Machine-learning estimates, not calculations

Task: estimate the surrogate r²SCAN+rVV10 result for Pm-3m PaIr3(100) on Fd-3m MgAl2O4(100) (remark: this method failed a lab check: work of separation).
Answer: work of separation 2.94 J/m²

Task: estimate the surrogate r²SCAN+rVV10 result for SnSe2(0001) [P-3m1] with a Rb2O(110) [Fm-3m] overlayer.
Answer: work of separation 0.59 J/m²

Q: What does surrogate r²SCAN+rVV10 give for Pmmn RuB2(110) on I-42d AgInS2(110) (remark: this method failed a lab check: work of separation)?
A: The work of separation is 1.64 J/m².

Task: estimate the surrogate r²SCAN+rVV10 result for RbTmO2(10-14) [R-3m] with a Co2Si(100) [Pnma] overlayer (remark: this method failed a lab check: work of separation).
Answer: work of separation 1.83 J/m²

Task: estimate the surrogate r²SCAN+rVV10 result for Ca3SiO(100) [Pnma] with a NaF(100) [Fm-3m] overlayer.
Answer: work of separation 0.49 J/m²

Q: What does surrogate r²SCAN+rVV10 give for HfSi2(111) with a Pd(111) overlayer (remark: this method has passed no lab check, and failed one on pairs that react)?
A: The work of separation is 4.27 J/m².

Q: What does surrogate r²SCAN+rVV10 give for Fddd TiGe2(010) on P63/mmc Tc(0001)?
A: The work of separation is 3.3 J/m².

Q: What does surrogate r²SCAN+rVV10 give for Co(10-11) [P63/mmc] with a W(110) [Im-3m] overlayer?
A: The work of separation is 5.38 J/m².

Task: estimate the surrogate r²SCAN+rVV10 result for I4/m Nb4N5(100) on I4/m Nb5Te4(100).
Answer: work of separation 0.63 J/m²

Q: What does surrogate r²SCAN+rVV10 give for HfO2(110) [Fm-3m] with a Bi2O3(010) [P21/c] overlayer?
A: The work of separation is 0.86 J/m².

Q: What does surrogate r²SCAN+rVV10 give for R-3c Zr3O(10-11) on P6/mmm YB2(10-11)?
A: The work of separation is 2.76 J/m².

Task: estimate the surrogate r²SCAN+rVV10 result for Na2O(110) [Fm-3m] with an AlGaN2(100) [Pmc21] [wurtzite (11-20)] overlayer.
Answer: work of separation 1.3 J/m²

Task: estimate the surrogate r²SCAN+rVV10 result for CoSn2(101) [I4/mcm] with a La(0001) [P63/mmc] overlayer.
Answer: work of separation 2.43 J/m²

Task: estimate the surrogate r²SCAN+rVV10 result for BaTiO3(11-20) [R3m] with a BaNbO3(110) [Pm-3m] overlayer (remark: this method failed a lab check: work of separation).
Answer: work of separation 3.28 J/m²

Q: What does surrogate r²SCAN+rVV10 give for Ca(111) on SnO2(110) (rutile structure) (remark: this method failed a lab check: a work of adhesion's change between two substrates)?
A: The work of separation is 3.24 J/m².

Task: estimate the surrogate r²SCAN+rVV10 result for Nb3Te(111) [Pm-3n] with a ThN(111) [Fm-3m] overlayer.
Answer: work of separation 3.06 J/m²

Task: estimate the surrogate r²SCAN+rVV10 result for AlB2(0001) [P6/mmm] with a Hf3Si2(100) [P4/mbm] overlayer.
Answer: work of separation 3.79 J/m²

Task: estimate the surrogate r²SCAN+rVV10 result for RuSi(100) [P213] with a W(100) [Im-3m] overlayer (remark: this method failed a lab check: work of separation).
Answer: work of separation 4.93 J/m²

Q: What does surrogate r²SCAN+rVV10 give for SrCaGe(001) [Pnma] with a Zr3O(0001) [R-3c] overlayer (remark: this method failed a lab check: work of separation)?
A: The work of separation is 1.72 J/m².

Q: What does surrogate r²SCAN+rVV10 give for P63/mcm Zr5Al3C(10-10) on R3m BaTiO3(11-20) (remark: this method failed a lab check: work of separation)?
A: The work of separation is 1.89 J/m².

Task: estimate the surrogate r²SCAN+rVV10 result for AlN(11−20) with a Mg(0001) overlayer (remark: this method failed its lab check).
Answer: work of separation 1.57 J/m²

Task: estimate the surrogate r²SCAN+rVV10 result for AuBr(001) [P42/ncm] with a LaCuOSe(100) [P4/nmm] overlayer.
Answer: work of separation 0.41 J/m²

Task: estimate the surrogate r²SCAN+rVV10 result for Pm-3m HfIr3(110) on Pm-3m Ca3SnO(110) (remark: this method failed a lab check: work of separation).
Answer: work of separation 2.62 J/m²

Q: What does surrogate r²SCAN+rVV10 give for P63/mmc Ti3AlC2(0001) on P6/mmm YB2(10-11)?
A: The work of separation is 3.12 J/m².